monoclinic MgGeS3 (P2_1/m, no. 11)
functional: ML-r2SCAN+rVV10
highest longitudinal-optic mode frequency at the Brillouin zone centre: 483 1/cm

orthorhombic In4Ga8Ni3Au2O22 (Pmm2, no. 25)
functional: ML-DFT-r2SCAN
highest longitudinal-optic mode frequency at the Brillouin zone centre: 750 1/cm

monoclinic RbZrO2S4 (C2/c, no. 15)
functional: ML-DFT-r2SCAN
highest longitudinal-optic mode frequency at the Brillouin zone centre: 896 1/cm

triclinic HgPSeS2 (P-1, no. 2)
functional: ML-DFT-r2SCAN
highest longitudinal-optic mode frequency at the Brillouin zone centre: 613 1/cm